Compound & Space group & Theory & ρλ along the worst axis [×10⁻¹⁶ Ω m²] \\
\hline
Ba2Mn3Pt2 & I4/mmm & ML-DFT-r2SCAN & 82 \\
Y2OsInAl4 & P-42m & ML-DFT-r2SCAN & 31.9 \\
Ti4NbB6 & Cmmm & ML-DFT-r2SCAN & 24.1 \\
Ba2Pt6ZnZr & R-3m & ML-DFT-r2SCAN & 99 \\